Crystal & Symmetry & System & Theory & Remark & Result \\
\hline
cubic BiRhS(100) & No. 198 & - & ML-r²SCAN & - & ionization potential (IP) 4.69 eV \\
AuSr2LaS5 & Cmc21 & - & ML-r2SCAN+rVV10 & - & m$_h$ 1.24 m0 \\
orthorhombic Li$_2$ZnSnS$_4$(010) & No. 31 & - & ML-r²SCAN & - & ionization potential (IP) 6.17 eV \\
rhombohedral Sr$_3$YRhO$_6$ & No. 167 & for T = 300 K & ML-r²SCAN & - & isotopically pure lattice thermal conductivity 5.7 W/(m K) \\
LaAl$_{0.5}$Sc$_{0.5}$O$_3$/YScO$_3$ heterostructure (substrate: La$_{0.5}$Y$_{0.5}$Al$_{0.5}$Lu$_{0.5}$O$_3$(001)) & - & - & an ML model of a dielectric-dependent hybrid + spin-orbit coupling & this method failed a lab check & valence-band offset (LaAl$_{0.5}$Sc$_{0.5}$O$_3$ minus YScO$_3$) -0.05 eV \\
tetragonal Sr$_4$PdO$_5$ & No. 87 & - & ML-HSE & - & estimated electronic band gap 2.31 eV \\
orthorhombic ZnCl$_2$(010) deposited on cubic SrTiO$_3$(110), fit 2 & - & - & ML-r2SCAN+rVV10 with HSE06 band edges & - & valence-band offset (ZnCl$_2$ minus SrTiO$_3$) -0.75 eV \\
orthorhombic Na$_4$PbAs$_3$(221) & No. 51 & - & ML-r2SCAN+rVV10 & - & work function Φ 3.17 eV \\
a-As$_{15}$Ge$_{16}$S$_{69}$ & - & - & ML-r2SCAN+D3 & a learned potential made the glass & formation energy E$_f$ -0.15 eV/atom \\
orthorhombic TiOClF & No. 63 & - & ML-r2SCAN+rVV10 & - & estimated electronic band gap 2.22 eV \\
Cs3Sm3HgWSe14 & P4/nbm & - & ML-r2SCAN+rVV10 & 4f levels left out & estimated electronic band gap 0.79 eV \\
triclinic MnFeSe$_4$ & No. 2 & - & ML-r²SCAN & - & average linear thermal expansion coefficient at 300 K 16.6 10⁻⁶/K \\
rhombohedral La$_3$YO$_6$ & No. 148 & interstitial carbon & an ML model of the study of a defect (r2SCAN, against HSE06's band edges) & further charges may be stable & mid-gap defect formation energy in the most favourable chemical-potential limit 3.76 eV \\
orthorhombic Ca$_3$MoN$_3$(001) & No. 63 & - & ML-RPBE & - & NH$_3$ adsorption energy (RPBE) -0.58 eV \\
orthorhombic BeBrCl & No. 36 & - & ML-r2SCAN+U+rVV10 & - & m$_e$* 0.48 m0 \\
PuSc3Ti8I8 & P-1 & - & ML-r²SCAN & - & plasma energy 0.81 eV \\
a-Sn$_{32}$As$_{39}$Si$_8$Se$_{21}$ & - & - & ML-r²SCAN & a learned potential made the glass & static relative permittivity 25.6 \\
In$_{0.0625}$Al$_{0.6875}$Ga$_{0.25}$N/In$_{0.1875}$Al$_{0.125}$Ga$_{0.6875}$N heterostructure (substrate: GaN(0001)) & - & - & ML-HSE06 + spin-orbit coupling & this method failed a lab check & conduction-band offset (In$_{0.1875}$Al$_{0.125}$Ga$_{0.6875}$N minus In$_{0.0625}$Al$_{0.6875}$Ga$_{0.25}$N) -0.98 eV \\
a-Ta$_{0.8}$Si$_{0.2}$O$_{2.06}$P$_{0.23}$/4H-SiC & - & - & ML-r2SCAN with hybrid band edges & a learned potential made the glass; this method failed a lab check & ΔE$_c$ (Ta$_{0.8}$Si$_{0.2}$O$_{2.06}$P$_{0.23}$ relative to 4H-SiC) 0.73 eV \\
Co7Cu2Ni4Te6 & I4/mmm & - & ML-r²SCAN & - & modulus of rigidity 29.8 GPa \\
rhombohedral Sb$_2$TeSe$_2$(0001) deposited on triclinic Nb$_2$Se$_9$(010) & - & - & ML-r2SCAN+rVV10 with HSE06 band edges & - & valence-band offset (Sb$_2$TeSe$_2$ minus Nb$_2$Se$_9$) 0.42 eV \\
rhombohedral TaW$_3$ & No. 166 & - & ML-r²SCAN & - & intrinsic resistivity at 300 K 4.7 μΩ·cm \\
orthorhombic ZrBeSi & No. 62 & - & ML-r²SCAN & - & plasma energy 2.28 eV \\
Zr$_2$Ag/InGaP$_2$(001) interface & - & - & ML-r2SCAN with HSE06 band edges & this method failed a lab check & n-type Schottky barrier 0.67 eV \\